Within ML-r2SCAN meta-GGA, the neutral V_Ni defect in Y5Ni2Si (I4/mcm, #140) (Ni-rich regime) is found to have a defect formation energy of 1.2 eV.
a (0001)-oriented InPtO3 surface (R-3, #148) (from the bulk band edges) was studied in ML-r2SCAN meta-GGA, where its ionisation energy equals 5.2 eV.
orthorhombic V2MoO8 (010) contacted by rhombohedral Ti5Al2C3 (0001) was studied in ML-r2SCAN+rVV10 with HSE06 band edges (remark: this method failed a lab check), where its φBn equals -0.2 eV.
Within ML-r2SCAN meta-GGA, CaMg2Cu9 (P63/mmc, #194) is found to have a compression modulus of 103 GPa.
Within ML-r2SCAN meta-GGA, CrS8 (I4/mmm) is found to have a compression modulus of 21 GPa.
non-crystalline 36.1Al2O3-55.8ZrO2-8.2MgO (mol%) was studied in ML-r2SCAN meta-GGA (remark: a learned potential made the glass), where its ε(0) equals 15.
Within ML-r2SCAN meta-GGA, Mo2S5 (C2/c) (remark: without LO-TO splitting) is found to have an ω_max(Γ) of 514 cm^-1.
P63/mmc Ti3Al(10-10) on Cmc21 ZrGeTe4(010) was studied in ML-r2SCAN+rVV10 with HSE06 band edges (remark: this method failed a lab check), where its φBn equals 0.3 eV.
Ba2La4O5S3 (R-3m, #166) was studied in ML-r2SCAN meta-GGA, where its E_form equals -3.2 eV/atom.
The Pd_i defect in PdGe64 (R-3m, #166) was studied in an ML model of the study of a defect (r2SCAN, against HSE06's band edges) (remark: further charges may be stable), where its ΔEf of the defect at midgap under optimal growth conditions for its formation equals 1.5 eV.
the β-Al0.75In0.5Ga0.75O3/β-Al0.25In0.25Ga1.5O3 heterojunction, (010) orientation, at the in-plane lattice constant of β-Al0.5In0.25Ga1.25O3 was studied in an ML model of a dielectric-dependent hybrid + spin-orbit coupling (remark: this method failed a lab check), where its barrier height for electrons going from β-Al0.75In0.5Ga0.75O3 to β-Al0.25In0.25Ga1.5O3 equals 0.0 eV.
Within ML-r2SCAN meta-GGA, Mg2Be3Si5N10 (Pc) is found to have an ion-clamped dielectric constant (r²SCAN) of 4.1.